A (110)-oriented surface of Be3FeSe4 (Pmn21, orthorhombic) was studied in ML-r2SCAN+rVV10, where its ionization potential equals 5.49 eV.
A (100)-oriented surface of Ag2HgSnTe2Se2 (C2, monoclinic) was studied in ML-r2SCAN+rVV10, where its ionization potential equals 5.13 eV.
The (310) surface of La2BaTe4 (Fd-3m) was studied in ML-DFT-r2SCAN, where its ionization potential equals 4.71 eV.
Within ML-r2SCAN+rVV10, a (001)-oriented surface of CuDy2AsSe2 (I-4m2, tetragonal) (remark: 4f levels left out) is found to have an ionization potential of 4.99 eV.
Within ML-DFT-r2SCAN, the (010) surface of NaCaBiTeO6 (Pna21) is found to have an ionization potential of 6.14 eV.
A (120)-oriented surface of Na2ThMoO6 (Pna21, orthorhombic) was studied in ML-DFT-r2SCAN, where its ionization potential equals 5.54 eV.
A (010)-oriented surface of NaAlSe2 (Pna21, orthorhombic) was studied in ML-DFT-r2SCAN, where its ionization potential equals 5.87 eV.
A (01-12)-oriented surface of MgTiPb2WO8 (R3m, rhombohedral) was studied in ML-r2SCAN+rVV10, where its ionization potential equals 6.25 eV.
A (011)-oriented surface of La2OSe2 (P21/c, monoclinic) was studied in ML-DFT-r2SCAN, where its ionization potential equals 5.10 eV.
The (11-20) surface of SrMg6O(PO4)4 (R-3m) was studied in ML-DFT-r2SCAN, where its ionization potential equals 5.43 eV.
Within ML-DFT-r2SCAN, the (131) surface of SrScHfN3 (C2/m) is found to have an ionization potential of 3.13 eV.
Within ML-r2SCAN+U+rVV10, a (12-1)-oriented surface of CsCaScInF9 (Pm, monoclinic) is found to have an ionization potential of 8.48 eV.